Surrogate-model predictions

ML-r²SCAN+rVV10 gives the Cmc21 barium zinc fluoride (010)/I-42d copper aluminum diselenide (101) interface a work of separation W_sep of 0.5 J/m^2.
ML-r²SCAN+rVV10 gives the thallium(0001)/titanium monosilicide (110) interface (remark: this method has passed no lab check, and failed one on pairs that react) a work of separation W_sep of 1.2 J/m^2.
ML-r²SCAN+rVV10 predicts that the Fd-3m ZrW2(111)/R-3m RbErS2(10-14) interface (remark: this method failed a lab check: work of separation) has a work of separation W_sep of 1.5 J/m^2.
ML-r²SCAN+rVV10 predicts that the Pm-3m Ti3InN(111)/Pm-3m HoHg(111) interface has a work of separation W_sep of 2.7 J/m^2.
ML-r²SCAN+rVV10 predicts that Pnma CoB(001) on Fm-3m Ag(111) has a work of separation W_sep of 2.6 J/m^2.
ML-r²SCAN+rVV10 gives the P63/mmc tungsten diboride (0001)/P63/mmc Ta2AlC(0001) interface a work of separation W_sep of 6.8 J/m^2.
ML-r²SCAN+rVV10 predicts that the P6/mmm niobium diboride (0001)/Fm-3m rhodium(111) interface has a work of separation W_sep of 6.1 J/m^2.
ML-r²SCAN+rVV10 predicts that the P4/mmm CuAu(001)/I4/m Nb5Se4(100) interface has a work of separation W_sep of 1.3 J/m^2.
ML-r²SCAN+rVV10 gives the Cmcm Y3Ge4(001)/Fm-3m triiron aluminide (100) interface a work of separation W_sep of 2.7 J/m^2.
ML-r²SCAN+rVV10 predicts that the P6/mmm hafnium diboride (0001)/Fm-3m tantalum carbide (100) interface has a work of separation W_sep of 4.2 J/m^2.
ML-r²SCAN+rVV10 gives the Fm-3m palladium(111)/P21/m yttrium sulfide (10-1) interface (remark: this method failed a lab check: work of separation) a work of separation W_sep of 1.3 J/m^2.
ML-r²SCAN+rVV10 gives the Pm-3m NbIr3(111)/Fm-3m aluminum(111) interface a work of separation W_sep of 5.1 J/m^2.
ML-r²SCAN+rVV10 gives the Fd-3m PrPt2(111)/Pnna tin tungstate (010) interface (remark: this method failed a lab check: work of separation) a work of separation W_sep of 2.6 J/m^2.
ML-r²SCAN+rVV10 predicts that the P63/mmc cobalt(0001)/Fm-3m calcium(110) interface has a work of separation W_sep of 2.5 J/m^2.
ML-r²SCAN+rVV10 predicts that the Cmcm LaRh(010)/Pm-3m PdCu3(100) interface has a work of separation W_sep of 2.5 J/m^2.
ML-r²SCAN+rVV10 predicts that P-6m2 WC(10-10) on Fd-3m Ti2C(100) has a work of separation W_sep of 4.3 J/m^2.
ML-r²SCAN+rVV10 gives the Cmcm CaTi2O4(021)/Im-3m cesium(110) interface a work of separation W_sep of 0.8 J/m^2.
ML-r²SCAN+rVV10 predicts that the Fm-3m zirconium dodecaboride (100)/I4/mmm Gd2BiO2(101) interface has a work of separation W_sep of 2.2 J/m^2.
ML-r²SCAN+rVV10 predicts that the I-42m Cu2HgGeS4(110)/P21/m zirconium triselenide (001) interface has a work of separation W_sep of 0.3 J/m^2.
ML-r²SCAN+rVV10 gives the R-3m antimony(0001)/Fm-3m rubidium sulfide (111) interface (remark: this method failed a lab check: work of separation) a work of separation W_sep of 0.2 J/m^2.
ML-r²SCAN+rVV10 predicts that the Fdd2 gold(III) oxide (110)/P-4m2 HgCdTe2(100) [zincblende (110)] interface has a work of separation W_sep of 1.7 J/m^2.
ML-r²SCAN+rVV10 predicts that Fm-3m NiSi2(111) on Fm-3m Ir2P(111) has a work of separation W_sep of 3.6 J/m^2.
ML-r²SCAN+rVV10 gives the Fm-3m lithium selenide (110)/P-3m1 CaCd2Sb2(0001) interface a work of separation W_sep of 0.6 J/m^2.
ML-r²SCAN+rVV10 predicts that the P63/mcm Zr5Al3C(0001)/Fm-3m lead fluoride (111) interface (remark: this method failed a lab check: work of separation) has a work of separation W_sep of 1.7 J/m^2.
ML-r²SCAN+rVV10 gives the Pm-3m VTc(111)/I4/mmm titanium trialuminide (112) interface a work of separation W_sep of 4.2 J/m^2.
ML-r²SCAN+rVV10 predicts that the I4/mcm dicobalt boride (110)/P4/mbm Hf3Si2(110) interface has a work of separation W_sep of 4.9 J/m^2.
ML-r²SCAN+rVV10 gives the Fm-3m platinum(100)/P42/mnm chromium dioxide (100) interface a work of separation W_sep of 1.7 J/m^2.
ML-r²SCAN+rVV10 predicts that the R-3m boron subphosphide (01-12)/P63/mmc molybdenum ditelluride (0001) interface has a work of separation W_sep of 0.6 J/m^2.
ML-r²SCAN+rVV10 predicts that Im-3m K(100) on I4/mcm Co2B(101) has a work of separation W_sep of 1.3 J/m^2.
ML-r²SCAN+rVV10 gives the Im-3m molybdenum(110)/R-3m strontium cyanamide (11-20) interface (remark: this method failed a lab check: work of separation) a work of separation W_sep of 1.1 J/m^2.
ML-r²SCAN+rVV10 predicts that Pt(111) on B-ended AlB2(0001) (aluminium diboride structure) (remark: this method has passed no lab check, and failed one on pairs that react) has a work of separation W_sep of 3 J/m^2.
ML-r²SCAN+rVV10 gives Ca(001) on BiOCl(001) (matlockite structure) (remark: this method failed a lab check: a work of adhesion's change between two substrates) a work of separation W_sep of 0.8 J/m^2.